| compound | theory | remark | ΔVT [V] |
|---|---|---|---|
| stack with a mixed oxide of tantalum (50%) and thulium (50%) between amorphous SiO₂ and amorphous HfO₂ | ML-r²SCAN | a learned potential made the glass; this method failed a lab check; the HfO2 is largely crystalline | -0.083 |
| amorphous SiO2/HfO2 with an oxide layer of 75% Be and 25% Tb | ML-r²SCAN | a learned potential made the glass; this method failed a lab check; the HfO2 is largely crystalline | -0.086 |
| stack with a mixed oxide of niobium (75%) and tin (25%) between amorphous SiO₂ and amorphous HfO₂ | ML-r²SCAN | a learned potential made the glass; this method failed a lab check; the HfO2 is largely crystalline | -0.217 |
| amorphous SiO2/HfO2 with an oxide layer of 75% Be and 25% Ta | ML-r²SCAN | a learned potential made the glass; this method failed a lab check; the HfO2 is largely crystalline | 0.103 |
| stack with a mixed oxide of germanium (50%) and scandium (50%) between amorphous SiO₂ and amorphous HfO₂ | ML-r²SCAN | a learned potential made the glass; this method failed a lab check; the HfO2 is largely crystalline | -0.090 |
| stack with a mixed oxide of tellurium (75%) and aluminum (25%) between amorphous SiO₂ and amorphous HfO₂ | ML-r²SCAN | a learned potential made the glass; this method failed a lab check; the HfO2 is largely crystalline | -0.661 |
| amorphous SiO2/HfO2 with an oxide layer of 75% Cs and 25% Li | ML-r²SCAN | a learned potential made the glass; this method failed a lab check; the HfO2 is largely crystalline | -2.052 |
| amorphous SiO2/HfO2 with an oxide layer of Mo, at 3.6×10¹⁴ cations/cm² | ML-r²SCAN | a learned potential made the glass; this method failed a lab check; the HfO2 is largely crystalline | -0.245 |
| stack with a mixed oxide of calcium (75%) and gallium (25%) between amorphous SiO₂ and amorphous HfO₂ | ML-r²SCAN | a learned potential made the glass; this method failed a lab check; the HfO2 is largely crystalline | -0.661 |
| amorphous SiO2/HfO2 with an oxide layer of 50% Dy and 50% Ta | ML-r²SCAN | a learned potential made the glass; this method failed a lab check; the HfO2 is largely crystalline | -0.175 |
| stack with a mixed oxide of barium (50%) and neodymium (50%) between amorphous SiO₂ and amorphous HfO₂ | ML-r²SCAN | a learned potential made the glass; this method failed a lab check; the HfO2 is largely crystalline | -1.039 |
| amorphous SiO2/HfO2 with an oxide layer of 75% Th and 25% Mo | ML-r²SCAN | a learned potential made the glass; this method failed a lab check; the HfO2 is largely crystalline | -0.314 |
| amorphous SiO2/HfO2 with an oxide layer of 75% Sn and 25% Pr | ML-r²SCAN | a learned potential made the glass; this method failed a lab check; the HfO2 is largely crystalline | -0.182 |
| stack with a mixed oxide of silver (50%) and vanadium (50%) between amorphous SiO₂ and amorphous HfO₂ | ML-r²SCAN | a learned potential made the glass; this method failed a lab check; the HfO2 is largely crystalline | -0.616 |
| stack with a mixed oxide of germanium (50%) and promethium (50%) between amorphous SiO₂ and amorphous HfO₂ | ML-r²SCAN | a learned potential made the glass; this method failed a lab check; the HfO2 is largely crystalline | -0.292 |
| stack with a mixed oxide of gallium (75%) and antimony (25%) between amorphous SiO₂ and amorphous HfO₂ | ML-r²SCAN | a learned potential made the glass; this method failed a lab check; the HfO2 is largely crystalline | 0.061 |